Estimates for ideal, clean interfaces

At the ML-estimated r²SCAN+rVV10 level, HoTl (110) with a Rh (110) overlayer shows a work of separation of 4.5 J/m².

According to ML-estimated r²SCAN+rVV10, Au (111)/SiO2 (100) (rutile structure) (remark: this method failed a lab check: a work of adhesion's change between two substrates) has a work of separation of 0.4 J/m².

According to ML-estimated r²SCAN+rVV10, InGaN2 (110) [wurtzite (10-10)] with a ZrNi3 (10-10) overlayer (remark: this method failed a lab check: work of separation) has a work of separation of 2.6 J/m².

According to ML-estimated r²SCAN+rVV10, cubic ZrO2 (110) with a PbSe (110) overlayer has a work of separation of 0.8 J/m².

According to ML-estimated r²SCAN+rVV10, R-3c InBO3(10-14) on P21 HfZrO4(001) [ferroelectric hafnia (100)] has a work of separation of 1.4 J/m².

According to ML-estimated r²SCAN+rVV10, PaN (111) with a Ta5N6 (0001) overlayer has a work of separation of 2.4 J/m².

At the ML-estimated r²SCAN+rVV10 level, BaMg2As2 (0001) with a Cu2ZnGeS4 (110) overlayer shows a work of separation of 0.8 J/m².

At the ML-estimated r²SCAN+rVV10 level, Ta3B2 (110) with a Mo (110) overlayer shows a work of separation of 6.9 J/m².

According to ML-estimated r²SCAN+rVV10, P4/mmm CuAu(110) on Pnma CoB(001) has a work of separation of 3.3 J/m².

According to ML-estimated r²SCAN+rVV10, Bi2Ir2O7 (100) with a Pb (100) overlayer has a work of separation of 1.1 J/m².

According to ML-estimated r²SCAN+rVV10, Sb2Te3 (0001) with a HfB12 (100) overlayer (remark: this method failed a lab check: work of separation) has a work of separation of 0.8 J/m².

At the ML-estimated r²SCAN+rVV10 level, Cu(001) on Li2SiO3(100) (lithium metasilicate structure) (remark: this method failed a lab check: a work of adhesion's change between two substrates) shows a work of separation of 0.5 J/m².